Values estimated by a neural network for real and hypothetical materials

When HfSrS3 (space group #62) is calculated with ML-HSE06, on the structure from r²SCAN+rVV10, the optical dielectric constant ε∞ calculated with HSE06 is 6.82.
When Na2VO2(PO4) (space group #146) is calculated with ML-DFT (r2SCAN) (remark: without LO-TO splitting), the top zone-centre optical mode is 1116 cm-1.
When LaAlO3/Ba0.5Sr0.5TiO3 on Ba0.5Pb0.5TiO3(001) is calculated with an ML model of a dielectric-dependent hybrid with spin–orbit coupling (remark: this method failed a lab check), the conduction band discontinuity ΔEc (positive if higher in Ba0.5Sr0.5TiO3) is -1.85 eV.
When KCN (space group Pmmn) is calculated with ML-DFT (r2SCAN), the total (electronic + ionic) dielectric constant is 4.54.
When Ga2MnAlTe4 (space group I-4) is calculated with ML-r²SCAN+rVV10, the bulk elastic modulus is 38.3 GPa.
When CaTi6VN8 (space group #225) is calculated with ML-DFT (r2SCAN), the Drude plasma energy ħΩ_p is 3.92 eV.
We ran ML-r²SCAN+rVV10, averaged at 300 K on cadmium hydroxychloride (space group #186) and found that its mean hole effective mass mh* is 2.35 m0.
We ran ML-hybrid DFT (HSE06) on amorphous aluminum silicon scandium oxide (Al0.48Si0.44Sc0.08O1.72) (remark: a learned potential made the glass) and found that its estimated bandgap with tail states is 5.63 eV.